## Pd2Al13 (P-1)
ML-r2SCAN results
K0: 103 GPa

## SbSiTe4 (P-1, triclinic)
ML-r²SCAN+rVV10 results
K0: 18.8 GPa

## Ba2SrWO6 (R-3, rhombohedral)
ML-r2SCAN results
K0: 111 GPa

## Ca3Fe2O5 (Immm, orthorhombic)
ML-r²SCAN+U results
K0: 129 GPa

## SrSm2SeSBr4 (I4/mmm, tetragonal)
ML-r²SCAN+rVV10 results
K0: 41.6 GPa

## Hf3Ta3NiPtRh2N2 (I4/mmm)
ML-r2SCAN results
K0: 238 GPa

## La6BiS4 (Cmcm, orthorhombic)
ML-r²SCAN+rVV10 results
K0: 71 GPa

## NaSiB3 (R-3m)
ML-r2SCAN results
K0: 108 GPa